Output of a DFT surrogate for possibly hypothetical materials (not calculations):

tetragonal C15Sn4Te (#123) was studied in ML-DFT-r2SCAN, where its lowest principal unscreened plasma frequency equals 1.23 eV.
Within ML-DFT-r2SCAN, tetragonal MgTi2Rh9 (#123) is found to have a lowest principal unscreened plasma frequency of 4.82 eV.